Surrogate-model predictions

Bi₄Se₃(0001)/SnO(001) stack by ML-r²SCAN+rVV10 (remark: this method failed a lab check: work of separation) => work of separation 0.33 J/m2
NbAu₂(101̄0)/fcc Co(111) stack by ML-r²SCAN+rVV10 => work of separation 4.66 J/m2
BaNb₄O₆(100)/PaIr₃(100) stack by ML-r²SCAN+rVV10 => work of separation 4.4 J/m2
TaRu(111)/Bi₄O₇(010) stack by ML-r²SCAN+rVV10 (remark: this method failed a lab check: work of separation) => work of separation 3.95 J/m2
PdSb₂(110)/Lu(0001) stack by ML-r²SCAN+rVV10 => work of separation 3.06 J/m2
Ti₃Al(101̄0)/CaS(100) stack by ML-r²SCAN+rVV10 (remark: this method failed a lab check: work of separation) => work of separation 1.21 J/m2
cubic HfO₂(110)/BeF₂(101̄0) stack by ML-r²SCAN+rVV10 => work of separation 1.47 J/m2
NaInS₂(101̄4)/InGaP₂(112) [zincblende (110)] stack by ML-r²SCAN+rVV10 => work of separation 0.61 J/m2
ScSb(100)/BaS₃(100) stack by ML-r²SCAN+rVV10 (remark: this method failed a lab check: work of separation) => work of separation 0.7 J/m2
W₂C(111)/IrO₂(110) stack by ML-r²SCAN+rVV10 => work of separation 4.06 J/m2
MgB₂(101̄0)/trigonal SiO₂(101̄1) stack by ML-r²SCAN+rVV10 (remark: this method failed a lab check: work of separation) => work of separation 2.53 J/m2
Ta(100)/trigonal La₂O₃(0001) stack by ML-r²SCAN+rVV10 (remark: this method failed a lab check: work of separation) => work of separation 2.12 J/m2
Pd₂Si(0001)/SrIn₂O₄(100) stack by ML-r²SCAN+rVV10 (remark: this method failed a lab check: work of separation) => work of separation 2.39 J/m2
LaSn₃(111)/Fe₃Al(111) stack by ML-r²SCAN+rVV10 => work of separation 2.48 J/m2
YSb(100)/Pd(100) stack by ML-r²SCAN+rVV10 => work of separation 2.89 J/m2
AlSb(110)/cubic C(111) stack by ML-r²SCAN+rVV10 => work of separation 3.28 J/m2
P-4m2 CdZnTe2(112) [zincblende (110)] on I-42d AgGaSe2(101) by ML-r²SCAN+rVV10 => work of separation 0.51 J/m2
NdHg(100)/tetragonal HfO₂(100) stack by ML-r²SCAN+rVV10 (remark: this method failed a lab check: work of separation) => work of separation 1.73 J/m2
Co₂MnAl(110)/Na(110) stack by ML-r²SCAN+rVV10 => work of separation 1.34 J/m2
YbHg(110)/CaSb₂O₆(101̄1) stack by ML-r²SCAN+rVV10 (remark: this method failed a lab check: work of separation) => work of separation 3.09 J/m2
R-3m SrCN2(11-20) on I4/mmm BaO2(001) by ML-r²SCAN+rVV10 => work of separation 0.62 J/m2
Pm-3m SrTl(111) on Pm-3m NbO(100) by ML-r²SCAN+rVV10 => work of separation 1.89 J/m2
Au(111)/BaTiF₆(011̄2) stack by ML-r²SCAN+rVV10 (remark: this method failed a lab check: work of separation) => work of separation 0.32 J/m2
Sc₂C(011̄1)/PbSe(110) stack by ML-r²SCAN+rVV10 (remark: this method failed a lab check: work of separation) => work of separation 1.8 J/m2